{"formula": "NiBa7Te8", "sg": "F-43m", "case": "Ba migration by the interstitial mechanism, charge: 2, path: the easiest", "xc": "ML-HSE06 on a learned potential's paths", "migration barrier [eV]": 0.8}
{"formula": "Pmmn Ag3Sn(100) on R-3 Te4O9(0001)", "xc": "ML-r²SCAN+rVV10 with HSE06 band edges", "remark": "this method failed a lab check", "electron barrier [eV]": 0.4}
{"formula": "amorphous In78Al9As9Ga4 oxide", "xc": "ML-r²SCAN+rVV10", "remark": "a learned potential made the glass", "Young's modulus [GPa]": 107}
{"formula": "Pm-3m LaZn(110) on Pnma BaCO3(001)", "xc": "ML-r²SCAN+rVV10", "remark": "this method failed a lab check", "work of separation [J/m²]": 0.7}